Estimated by a model fitted to DFT

compound  functional  remark  work of separation (WoS) [J m-2]
hexagonal rhenium (10$\bar{1}$1)/tetragonal Zr$_{5}$Te$_{4}$ (110) interface  ML-predicted r2SCAN+rVV10  -  2.16
Fm-3m Au(111) on C2221 Y3TaO7(100)  ML-predicted r2SCAN+rVV10  this method failed a lab check: work of separation  0.71
Ruddlesden-Popper Ba$_{2}$ZrS$_{4}$ (001)/spinel magnesium orthogermanate (110) interface  ML-predicted r2SCAN+rVV10  -  0.93
orthorhombic Pb$_{2}$OClF (010)/tetragonal BaZrN$_{2}$ (001) interface  ML-predicted r2SCAN+rVV10  -  0.43
Pm-3n Mo3Si(110) on P42/mnm MnF2(110)  ML-predicted r2SCAN+rVV10  this method failed a lab check: work of separation  1.63
monoclinic Gd$_{3}$BiO$_{3}$ (100)/cubic zinc sulfide (100) interface  ML-predicted r2SCAN+rVV10  -  1.14
tetragonal lanthanum oxychloride (001)/tetragonal AgIn$_{5}$Se$_{8}$ (001) interface  ML-predicted r2SCAN+rVV10  -  0.41
Pnnm FeAs2(101) on Fm-3m LaN(100)  ML-predicted r2SCAN+rVV10  -  1.3
P63/mmc NiAs(10-10) on I23 Bi12SiO20(110)  ML-predicted r2SCAN+rVV10  this method failed a lab check: work of separation  0.74
F-43m GaSb(100) on Pnnm FeSe2(010)  ML-predicted r2SCAN+rVV10  -  0.65
cubic rhodium silicide (100)/hexagonal Nb$_{3}$Se$_{4}$ (10$\bar{1}$0) interface  ML-predicted r2SCAN+rVV10  -  1.56
hexagonal PtSb (10$\bar{1}$0)/monoclinic HgCdO$_{2}$ (11$\bar{1}$) interface  ML-predicted r2SCAN+rVV10  this method failed a lab check: work of separation  0.7